Estimates for ideal, clean interfaces

ML-r2SCAN+rVV10 gives V3B4(112) [Immm]/Ti3SiC2(0001) [P63/mmc] a work of separation per unit area of 5.1 J/m2.

ML-r2SCAN+rVV10 predicts that P63/mmc Zr(0001) on P4/mbm Ta3B2(110) has a work of separation per unit area of 5.28 J/m2.

ML-r2SCAN+rVV10 predicts that F-43m BP(111)B on R-3m YOF(0001) has a work of separation per unit area of 0.36 J/m2.

ML-r2SCAN+rVV10 predicts that HfB2(10-11) [P6/mmm]/ThSe2(100) [Pnma] (remark: this method failed a lab check: work of separation) has a work of separation per unit area of 1.14 J/m2.

ML-r2SCAN+rVV10 predicts that Al(111) [Fm-3m]/AuZn(111) [Pm-3m] has a work of separation per unit area of 2.24 J/m2.

ML-r2SCAN+rVV10 gives P42/mnm IrO2(100) on P63/mmc GaS(0001) (remark: this method failed a lab check: work of separation) a work of separation per unit area of 0.38 J/m2.

ML-r2SCAN+rVV10 predicts that MnGa(001) [P4/mmm]/Li2CeP2(0001) [P-3m1] (remark: this method failed a lab check: work of separation) has a work of separation per unit area of 1.67 J/m2.

ML-r2SCAN+rVV10 gives CoGe2(110) [Cmce]/GaSb(110) [F-43m] (remark: this method failed a lab check: work of separation) a work of separation per unit area of 1.4 J/m2.

ML-r2SCAN+rVV10 predicts that CuAu(101) [P4/mmm]/Tm(0001) [P63/mmc] has a work of separation per unit area of 3.5 J/m2.

ML-r2SCAN+rVV10 predicts that NbRh3(111) [Pm-3m]/SrTiO3(100) [Pm-3m] (remark: this method failed a lab check: work of separation) has a work of separation per unit area of 1.95 J/m2.

ML-r2SCAN+rVV10 gives the interface between Ag(111) and Sn-ended Zr2SnC(0001) (remark: this method has passed no lab check, and failed one on pairs that react) an interface separation energy of 1.97 J/m2.

ML-r2SCAN+rVV10 predicts that BaSnF6(11-20) [R-3]/RbSmS2(0001) [R-3m] has a work of separation per unit area of 0.29 J/m2.